{"formula": "tetragonal AgAl5Sb8", "sg": "P-42m, #111", "xc": "ML-r2SCAN shifted to the HSE06 gap", "index of refraction along c at a wavelength of 589 nm": 4.37}
{"formula": "rhombohedral CdAlSbTe", "sg": "R3m, #160", "xc": "ML-r2SCAN+rVV10 shifted to the HSE06 gap", "index of refraction along c at a wavelength of 589 nm": 3.40}
{"formula": "Cs2ZnSnSe4", "sg": "I-42m", "xc": "ML-r2SCAN+rVV10 shifted to the HSE06 gap", "index of refraction along c at a wavelength of 589 nm": 2.57}
{"formula": "orthorhombic MgCdGd2O8", "sg": "Cmmm, #65", "xc": "ML-r2SCAN shifted to the HSE06 gap", "index of refraction along c at a wavelength of 589 nm": 2.11}
{"formula": "Li5SbSe", "sg": "I41md", "xc": "ML-r2SCAN+rVV10 shifted to the HSE06 gap", "index of refraction along c at a wavelength of 589 nm": 2.81}
{"formula": "orthorhombic K4Gd3Zr2Se3F15", "sg": "Fdd2, #43", "xc": "ML-r2SCAN shifted to the HSE06 gap", "index of refraction along c at a wavelength of 589 nm": 1.79}
{"formula": "orthorhombic Na3Ni3Ru3N4O8", "sg": "Cmm2, #35", "xc": "ML-r2SCAN+U shifted to the HSE06 gap", "index of refraction along c at a wavelength of 589 nm": 2.91}
{"formula": "rhombohedral AgZn2(BO3)Cl2", "sg": "R32, #155", "xc": "ML-r2SCAN shifted to the HSE06 gap", "index of refraction along c at a wavelength of 589 nm": 1.66}
{"formula": "RbSc(BH4)4", "sg": "I41/a", "xc": "ML-r2SCAN shifted to the HSE06 gap", "index of refraction along c at a wavelength of 589 nm": 1.58}
{"formula": "monoclinic Cd3Ag6Sn2GeSe12", "sg": "Pc, #7", "xc": "ML-r2SCAN shifted to the HSE06 gap", "index of refraction along c at a wavelength of 589 nm": 3.06}
{"formula": "monoclinic InGa3Nb12O36", "sg": "Cm, #8", "xc": "ML-r2SCAN shifted to the HSE06 gap", "index of refraction along c at a wavelength of 589 nm": 2.22}
{"formula": "orthorhombic Ba2V3O8", "sg": "Pba2, #32", "xc": "ML-r2SCAN+U shifted to the HSE06 gap", "index of refraction along c at a wavelength of 589 nm": 2.17}
{"formula": "orthorhombic HgC10O2H8Cl2", "sg": "Cmmm, #65", "xc": "ML-r2SCAN+rVV10 shifted to the HSE06 gap", "index of refraction along c at a wavelength of 589 nm": 1.94}
{"formula": "orthorhombic Rb2Cr(SO4)F3", "sg": "Pbcn, #60", "xc": "ML-r2SCAN+U shifted to the HSE06 gap", "index of refraction along c at a wavelength of 589 nm": 1.55}
{"formula": "rhombohedral FeSnF4", "sg": "R-3m, #166", "xc": "ML-r2SCAN shifted to the HSE06 gap", "index of refraction along c at a wavelength of 589 nm": 1.86}
{"formula": "CdFeGaO4", "sg": "Imma", "xc": "ML-r2SCAN+U shifted to the HSE06 gap", "index of refraction along c at a wavelength of 589 nm": 2.13}